Neural-network predictions for materials that may not exist (not calculations)

ML-r²SCAN run on tetragonal ScLa3Ni8 [P4/nmm, #129] finished: plasma frequency = 2.40 eV
ML-r2SCAN+rVV10 run on orthorhombic Nb5Pd2 [Fmmm, #69] finished: plasma frequency = 5.21 eV
ML-r2SCAN+rVV10, from the Fermi surface run on CrAu6Ge2 [P-62m] finished: mean plasma frequency = 4.37 eV
ML-r2SCAN+rVV10 run on MgHfSb2 [R-3m] finished: plasma frequency = 3.04 eV
ML-r²SCAN run on tetragonal Zn15SnAl4 [P4/mmm, #123] finished: plasma frequency = 9.41 eV
ML-r²SCAN run on monoclinic Pd8Sb2As [C2/m, #12] finished: plasma frequency = 4.18 eV
ML-r²SCAN run on orthorhombic Ho3Ge2Sb9Te3Se [Immm, #71] finished: plasma energy in r2SCAN = 4.69 eV
ML-r²SCAN run on trigonal Mn2Fe2H3Br [P-31m, #162] finished: plasma frequency = 2.29 eV
ML-r²SCAN run on BaMgPtCu2 [Imm2] finished: plasma frequency = 4.52 eV
ML-r²SCAN run on Ni13Ga5 [C2/m] finished: plasma frequency = 3.13 eV
ML-r2SCAN+rVV10 run on monoclinic Pb6P2O [P2_1/c, #14] finished: plasma frequency = 2.14 eV
ML-r²SCAN run on tetragonal Ta13Si3Pd2Rh4 [P4_2/mnm, #136] finished: plasma frequency = 2.16 eV
ML-r²SCAN run on rhombohedral Ta5Be5Nb8Ir2 [R3m, #160] finished: plasma frequency = 3.08 eV
ML-r²SCAN run on monoclinic Ba5AgP [P2_1/m, #11] finished: plasma frequency = 1.06 eV
ML-r²SCAN run on monoclinic Ca3Pd7Si4 [C2/m, #12] finished: plasma frequency = 3.23 eV
ML-r²SCAN run on Li8GaPt8Cl [I4/mmm] finished: plasma frequency = 5.26 eV
ML-r²SCAN run on hexagonal LaPdAs [P6_3/mmc, #194] finished: plasma frequency = 1.16 eV
ML-r²SCAN run on orthorhombic CoGaZn2 [Cmcm, #63] finished: plasma frequency = 3.25 eV
ML-r²SCAN run on tetragonal Ba8Cu9Sb4Au3 [I4/mmm, #139] finished: plasma frequency = 2.04 eV
ML-r2SCAN, from the Fermi surface run on trigonal BiY2 [P-3m1, #164] finished: mean plasma frequency = 2.39 eV
ML-r²SCAN run on orthorhombic LaRhIr2B2 [Cmmm, #65] finished: plasma frequency = 4.29 eV
ML-r²SCAN run on monoclinic Ca2PdGa3 [Cm, #8] finished: plasma frequency = 3.93 eV
ML-r²SCAN run on SrPd2In2 [C2/m] finished: plasma frequency = 4.87 eV
ML-r²SCAN run on Zr21Co14Si14Ge [Pnma] finished: plasma frequency = 1.40 eV